Approximate values: calculated results with some random noise added.

With exchange and correlation described by approximate HSE06, the energy relative to the main interface site (in place of Ga, in the interior of Al0.5Ga0.5As) for the Ge-on-Al or Ge-on-Ga substitutional defect at the interface of Al0.5Ga0.5As on (001) GaAs (impurity sheet density 1.56×10¹⁴ cm⁻²) is about 0.02 eV.
If you need the energy relative to the main interface site (as an interstitial, in the interface) for In0.25Ga0.75As on GaAs(001) with H incorporated interstitially at the interface (impurity sheet density 1.56×10¹⁴ cm⁻²), approximate r²SCAN gives about 0.0 eV.
Result for Ge on (001)-oriented Si0.25Ge0.75 with Ga occupying Ge or Si lattice sites at the interface (impurity sheet density 1.59×10¹⁴ cm⁻²) (remark: the alloy is an ordered stand-in), approximate HSE06 level, energy relative to the main interface site (in place of Ge, in the second atomic layer of Ge): about 0.04 eV.
When interstitial copper at the interface of GaAs grown on (110)-oriented germanium (impurity sheet density 1.46×10¹⁴ cm⁻²) (remark: another sort of site lies lower) is treated with approximate r²SCAN, the energy relative to the main interface site (in place of Ge, in the first atomic layer of Ge) is about -0.55 eV.
Note on the Fe-on-Al or Fe-on-Ga substitutional defect at the interface of Al0.25Ga0.75N on (0001) GaN (impurity sheet density 2.85×10¹⁴ cm⁻²): energy relative to the main interface site (in place of Ga, in the interior of GaN) with approximate HSE06 is 0.05 eV.
As for interstitial Na at the Si/Si0.75Ge0.25(001) interface (impurity sheet density 1.66×10¹⁴ cm⁻²) (remark: the alloy is an ordered stand-in), the energy relative to the main interface site (as an interstitial, in the interior of Si) with approximate HSE06 comes out at 0.20 eV.
Using approximate HSE06, we find that the energy relative to the main interface site (in place of N, in the fourth atomic layer of GaN) for S_N at the AlN/GaN(0001) interface (impurity sheet density 2.85×10¹⁴ cm⁻²) is -0.01 eV.
The energy relative to the main interface site (in place of Ge, in the interior of Ge) for Tl substituting for Ge at the interface between GaAs and the Ge(001) substrate (impurity sheet density 1.55×10¹⁴ cm⁻²), according to approximate r²SCAN, is 0.56 eV.
We consider Mg substituting for Ge or Si at the Ge/Si(001) heterointerface (impurity sheet density 1.69×10¹⁴ cm⁻²), for which the approximate r²SCAN energy relative to the main interface site (in place of Si, in the interior of Si) is about 1.00 eV.
For Tl in place of Ge or Si at the interface of Ge on Si(110) (1.59×10¹⁴ per cm²), the energy relative to the main interface site (in place of Ge, in the first atomic layer of Ge) expected from approximate r²SCAN is 0.0 eV.
If you need the energy relative to the main interface site (in place of Si, in the second atomic layer of Si0.5Ge0.5) for the Si0.5Ge0.5/Si(111) heterojunction with Tl on an interfacial Ge or Si site (impurity sheet density 1.95×10¹⁴ cm⁻²) (remark: the alloy is an ordered stand-in), approximate HSE06 gives 0.0 eV.
We report the approximate HSE06 energy relative to the main interface site (in place of P, in the second atomic layer of In0.5Ga0.5P) for the O-on-As or O-on-P substitutional defect at the interface of In0.5Ga0.5P on (001) GaAs (impurity sheet density 1.56×10¹⁴ cm⁻²) as about -0.05 eV.
Modelling Zn in place of Al or Ga at the interface of AlAs on GaAs(001) (1.56×10¹⁴ per cm²) with approximate r²SCAN, one finds that the energy relative to the main interface site (in place of Al, in the interior of AlAs) is 0.24 eV.
Within approximate HSE06, the energy relative to the main interface site (in place of As, in the first atomic layer of In0.25Ga0.75As) for O_As at the In0.25Ga0.75As/GaAs(001) interface (impurity sheet density 1.56×10¹⁴ cm⁻²) comes to 0.00 eV.
